These calculated values have been blurred a little, so none is exact.

In approximate PBE0, the E_b for Cl_O^{•} + Sn_Zn^{••} -> (Cl_O-Sn_Zn)^{•••} (> 0 is attractive) associated with Cl on O's site next to Sn on Zn's site in wurtzite ZnO (P63mc) is -0.96 eV.
For the vacancy-calcium pair (V_N–Ca_Al) in aluminum nitride, approximate hybrid DFT (HSE06) gives the E_b for neutral pair from neutral constituents (> 0 is attractive) as 4.44 eV.
Using approximate hybrid DFT (HSE06), we find that the E_b for neutral pair from neutral constituents (> 0 is attractive) for La on Zr's site next to P on Si's site in ZrSiO4 (I41/amd) is about 5.26 eV.
If you need the (1-/2-) charge transition level above the VBM for the vacancy-carbon pair (V_B–C_B) in hexagonal boron nitride, approximate DFT (r2SCAN) gives about 4.32 eV.
For Ge on Zr's site next to N on O's site in monoclinic ZrO2 (P21/c), the approximate hybrid DFT (HSE06) metastable (2-/3-) charge transition level below the CBM is 1.1 eV.
Question: For interstitial copper (Cu_i) diffusion in zirconia (P42/nmc, No. 137, tetragonal, singly positive) (remark: r2SCAN's barrier changed by -1.79 eV from the smaller supercell to the larger, so it may not be converged in the cell's size; With this defect the whole of the smaller supercell can distort from the tetragonal structure, and fall in r2SCAN by 0.7 eV; The lowest form's or the saddle's largest moves, in the smaller cell and then in HSE06, add up to over 0.8 Å, so HSE06's value is less sure), what is the barrier to long-range migration in three dimensions in approximate DFT (r2SCAN)? Answer: 1.78 eV.
System: Zn incorporated on Al or Ga sites at the Al0.25Ga0.75As/GaAs(001) heterojunction interface (sheet concentration of 0.78×10¹⁴ atoms/cm²); functional: approximate DFT (r2SCAN); segregation energy from bulk GaAs: about 0.10 eV.
Based on approximate hybrid DFT (HSE06), the (0/1-) charge transition level above the VBM for the oxygen-oxygen pair (O_N–O_N) in h-boron nitride is estimated at about 4.66 eV.
